# Surrogate-model predictions (not first-principles results)

With ML-r2SCAN+rVV10, we obtain for double-layer ScAsS<sub>4</sub> (remark: this method failed a lab check) a work of separation W<sub>sep</sub> of 0.239 J/m².